Surrogate-model predictions

Compound, Symmetry, Case, Theory, Result
beta-Ga2O3, C2/m, S substituting for O and Mo on the Ga sublattice side by side, ML-predicted HSE06, binding energy (positive if they attract) (between neutral defects) 0.06 eV
bixbyite In2O3, -, complex of Be replacing an In atom and a Ge_In substitution, ML-predicted HSE06, "energy lowering upon pairing, Be_In(-1) + Ge_In(+1) → Be_In–Ge_In(0) 0.44 eV"
silicon, -, Si vacancy as a nearest neighbour of the Be interstitial, surrogate HSE06, energy gain upon v_Si(-1) + Be_i(0) → v_Si–Be_i(-1) 2.07 eV
monoclinic HfO2, -, La_Hf-P_O complex, ML-HSE06, binding energy (positive if they attract) (La_Hf(-1) + P_O(-1) → La_Hf–P_O(-2)) -0.11 eV
rutile SnO2, -, Sc_Sn substitutional defect adjacent to substitutional Cd on the Sn site, ML-HSE06, binding energy evaluated at the valence band's top 0.68 eV
wurtzite AlN, P63mc, As on N's site next to Zr on Al's site, estimated HSE06, neutral binding energy 0.41 eV
diamond, -, nearest-neighbour pair of the Te_C substitutional defect and one S atom in place of a host C atom, ML-HSE06, fixed-charge binding energy for S_C(+1) + Te_C(+1) → S_C–Te_C(+2) 0.65 eV
zinc-blende BAs, -, As on B's site next to interstitial F, ML-predicted HSE06, defect-pair binding energy for As_B(+1) + F_i(-1) → As_B–F_i(0) 0.81 eV
"crystalline InGaZnO4, with Ga and Zn ordered in rows", -, Sc on Zn's site next to Ti on Ga's site, surrogate HSE06, binding energy (positive if they attract) (between neutral defects) -0.21 eV
4H-SiC, -, nearest-neighbour pair of the O_C substitutional defect and Sc occupying one Si site, estimated HSE06, fixed-charge binding energy for O_C(0) + Sc_Si(-1) → O_C–Sc_Si(-1) 1.57 eV
α-quartz SiO2, P3221, Na_i interstitial beside calcium substituting for silicon, ML-predicted HSE06, binding energy (positive if they attract) (Ca_Si(-2) + Na_i(+1) → Ca_Si–Na_i(-1)) 2.64 eV
hexagonal La2O3, -, nearest-neighbor pair of Y on the La site and a W atom occupying a La site, estimated HSE06, pair binding energy (W_La(-2) + Y_La(0) → W_La–Y_La(-2)) 0.15 eV
α-quartz GeO2, P3121, lithium substituting for germanium paired with nitrogen in place of one oxygen atom, surrogate HSE06, energy gain upon Li_Ge(0) + N_O(0) → Li_Ge–N_O(0) 3.41 eV
rhombohedral LaAlO3, -, Sr at a site normally held by La with Na substituting for La as its nearest neighbour, estimated HSE06, defect-pair binding energy for Na_La(-2) + Sr_La(-1) → Na_La–Sr_La(-3) -0.25 eV
wurtzite ZnO, -, Sr on Zn's site next to Te on O's site, ML-HSE06, Fermi-level-dependent binding energy at mid-gap -0.03 eV
zinc-blende GaAs, F-43m, Zn_Ga-Co_i complex, estimated HSE06, binding energy with the Fermi level at the valence band's top 0.45 eV